Estimates, from a fitted model

Columns: ML-estimated characteristic Debye temperature [kelvins]; ML-estimated formation enthalpy [eV/at.]
LuCuGe, 330 -0.64
SmCoGe (space group P-62m), 320 -0.67
KNdAl4Se8, 220 -1.36
CeCl2.1Br0.9, 200 -2.61
K3P2Au3, 170 -0.46
Nb6Co6N, 410 -0.32
Li0.88Ta3Ag3.46O0.54, 250 -0.16
ErIn2Rh, 220 -0.70
Ir0.9Sb0.672Bi0.168Se, 290 -0.51
Au0.48Pt0.52P2, 380 -0.44
Mo4.13Re0.87Si3, 450 -0.38
Fe3Ir7, 380 -0.06
PdSiIr, 310 -0.63
LiNi2Si, 460 -0.50
F2 (space group P6_3/mmc), 160 -0.22
Al1.01Co0.495Ni0.4752Pt0.0198, 520 -0.62